Surrogate-model predictions

Calculations on the W_Hf-Co_i pair in m-HfO2 with surrogate HSE06 yield an energy released by the reaction W_Hf(-1) + Co_i(-1) → W_Hf–Co_i(-2) of 0.79 eV.
Calculations on the C_O substitutional defect with substitutional In on the La site as its nearest neighbour in hexagonal La2O3 with ML-HSE06 yield a pair binding energy at total charge +6 of 1.06 eV.
Calculations on B at a site normally held by Al immediately neighbouring an interstitial Ni atom in alpha-Al2O3 with ML-predicted HSE06 yield a reaction energy gain for B_Al(+1) + Ni_i(+2) → B_Al–Ni_i(+3) of 1.07 eV.
Calculations on C on O's site next to Ga on Mg's site in periclase (MgO) with ML-estimated HSE06 yield a binding energy of the -1 complex of 2.3 eV.
With estimated HSE06, we obtain for beryllium at a zirconium site next to a vacancy on the hafnium site in HfZrO4 in Pc (an ordered alloy) a fixed-charge binding energy for Be_Zr(-2) + v_Hf(-4) → Be_Zr–v_Hf(-6) of -0.61 eV.
Calculations on an interstitial H atom directly beside one Al atom in place of a host Si atom in low quartz (SiO2) with ML-predicted HSE06 yield a fixed-charge binding energy for Al_Si(-1) + H_i(+1) → Al_Si–H_i(0) of 1.68 eV.
Calculations on the Ti_Ga substitutional defect as a nearest neighbour of the W-on-Ga substitution in crystalline InGaZnO4, with Ga and Zn ordered in rows with ML-estimated HSE06 yield a binding energy, neutral complex from neutral partners of -0.21 eV.
With ML-predicted HSE06, we obtain for a complex of substitutional Ba on the Si sublattice and O on the C site in 4H-SiC an association energy for Ba_Si(-2) + O_C(0) → Ba_Si–O_C(-2) of 2.71 eV.
Calculations on a complex of tungsten replacing an aluminum atom and a lithium interstitial in wurtzite AlN with ML-predicted HSE06 yield a binding energy (positive if they attract) (W_Al(-2) + Li_i(+1) → W_Al–Li_i(-1)) of 2.06 eV.
Calculations on Zn at a site normally held by Zr directly beside a single O vacancy in monoclinic ZrO2 in P21/c with ML-predicted HSE06 yield an energy released by the reaction Zn_Zr(-2) + v_O(0) → Zn_Zr–v_O(-2) of 0.89 eV.
With estimated HSE06, we obtain for a Zr atom occupying a Ge site beside Cl at an O site in rutile GeO2 a binding energy (Fermi level at mid-gap) of -0.02 eV.
With ML-estimated HSE06, we obtain for the nearest-neighbour pair of the Cu_i defect and S at a site normally held by O in rutile TiO2 a binding energy for S_O(+2) + Cu_i(+2) → S_O–Cu_i(+4) of 0.09 eV.